Values estimated by a neural network for real and hypothetical materials

ML-r²SCAN+rVV10 with HSE06 band edges run on GaSb (F-43m, #216), Mg-for-Ga substitution (Mg_Ga) (remark: further charges may be stable) finished: transition level above valence band (0/-1) = 0.01 eV
ML-r²SCAN+rVV10 run on AlGa7P8 (F-43m, #216), 300 K finished: isotopically pure lattice thermal conductivity = 67 W/(m K)
ML-DFT (r2SCAN) run on α-Cr, dilute Zn dopant finished: heat of solution from its element = 0.48 eV
ML-HSE06 + SOC run on Al0.5625Ga0.4375As0.375P0.625/AlSb0.1875As0.8125 heterojunction, strained to AlP (001) (remark: this method failed a lab check) finished: hole barrier from the first layer into the second = -0.56 eV
ML-DFT (r2SCAN) run on CuNa5K3Se5O20 (C2/c, #15) finished: electron effective mass = 26.8 m_e
ML-DFT (r2SCAN) run on interface between Cr3Tl and a-ZrO2 (remark: a learned potential made the glass; this method failed a lab check) finished: effective work function = 4.10 eV
ML-RPBE run on Co3Al4Ba6Sb3As7 (102) (I-42m, #121) finished: adsorption energy of OH by RPBE = -1.29 eV
ML-r²SCAN+rVV10 with HSE06 band edges run on Td-WTe2/1L tin diselenide contact (remark: this method failed a lab check) finished: electron barrier = 0.21 eV
ML-DFT (r2SCAN) run on RuRhNi (Imm2, #44) finished: bulk modulus = 278 GPa
ML-r²SCAN+rVV10 run on Cmcm La3TaO7(110) on R-3m NiCl2(0001) (remark: this method failed a lab check) finished: work of separation = 0.35 J/m²
ML-r²SCAN+rVV10 with HSE06 band edges run on bismuth oxyfluoride (001) deposited on rubidium tetrachlorozincate (010) finished: valence offset (film less substrate) = 0.23 eV
ML-r²SCAN+rVV10 run on 1T-TaSe2/1L titanium trisulfide contact finished: unrelaxed work of separation = 0.30 J/m²
ML-r²SCAN+rVV10 run on bilayer ZrSnS4 (remark: this method failed a lab check) finished: work of separation = 0.262 J/m²
ML-r²SCAN+rVV10 run on CdCuSbSe3 (Cc, #9) finished: formation energy = -0.36 eV/atom
ML-r²SCAN+rVV10 run on B2AlN3 (Cc, #9), neutral N vacancy defect (v_N), nitrogen-rich environment finished: formation energy = 6.00 eV
ML-r²SCAN+rVV10 run on AgBaSiTe3 (P21/m, #11) finished: hole mass = 0.84 m_e
ML-hybrid DFT (HSE06) run on SnAlPtNiBi2Li2 (I212121, #24) finished: estimated band gap = 0.00 eV
ML-r²SCAN+U+rVV10 run on Ca6VNiI16 (C2) finished: hole mass = 8.5 m_e
an ML model of a dielectric-dependent hybrid + SOC run on silver niobate/lanthanum gallate heterojunction, strained to KNbO3 (001) (remark: this method failed a lab check) finished: electron barrier from the first layer into the second = 2.44 eV
ML-r²SCAN+rVV10 run on Zn2CdNI3 (I-4, #82) finished: estimated band gap = 2.06 eV
ML-r²SCAN+rVV10 run on bilayer Hf2PTe2 (remark: this method failed a lab check) finished: work of separation = 0.355 J/m²
ML-r²SCAN+rVV10 with HSE06 band edges run on film of thallium(0001) on tellurium dioxide (100) (paratellurite structure) finished: electron barrier = 1.50 eV
ML-DFT (r2SCAN) run on Ca2CGe (P63/mmc), (0001) surface finished: adsorption energy of OOH by r2SCAN = 1.23 eV
ML-hybrid DFT (HSE06) run on IrCs2Br4F2 (C2/m, #12) finished: estimated band gap = 1.49 eV